# Machine-learning estimates for materials that may not exist (not calculations)

Calculations on Dy3V2FeO11 (C2, monoclinic) with ML-HSE06, on the structure from r²SCAN+rVV10 yield a high-frequency dielectric constant ε∞ of 4.47.

With ML-r2SCAN, we obtain for RbKRuO4 (P2_1/m, monoclinic) a high-frequency dielectric constant ε∞ of 2.94.